* tetragonal Na$_{2}$MgSnTe$_{4}$ (P4$_{2}$mc): ML-r2SCAN+rVV10 κ$_{L}$ (avg., isotopically pure, 300 K, r2SCAN-BTE) 0.63 W/m-K
* amorphous B–Zn–Ta–Si–O (18.5 at.% B, 10 at.% Zn, 7.7 at.% Ta, 2.3 at.% Si and 61.5 at.% O): ML-r2SCAN+rVV10 (remark: a learned potential made the glass) modulus of elasticity in tension 65 GPa
* (1 0 0) monoclinic RhGa$_{6}$ surface (C2/c): ML-RPBE surface energy γ 0.44 J m-2
* Sr4IrIn2 (C2/m): ML-r2SCAN free-carrier plasma frequency 2.48 eV
* monoclinic Ni$_{2}$GeTe$_{5}$ (P2$_{1}$/m): ML-r2SCAN+rVV10 E$_{form}$ -0.14 eV per atom
* MnPt(110) covered by trigonal SiO$_{2}$(01$\bar{1}$1): ML-r2SCAN+rVV10 (remark: this method failed a lab check) separation work 1.87 J m-2
* ML antimonene contacted by Ga(010): ML-r2SCAN+rVV10 with HSE06 band edges (remark: this method failed a lab check) n-SBH 0.78 eV
* t-ZrO$_{2}$(001)/cubic ZnS(111)B interface, fit 2: ML-r2SCAN+rVV10 with HSE06 band edges E$_{v}$(ZrO$_{2}$) - E$_{v}$(ZnS) -2.66 eV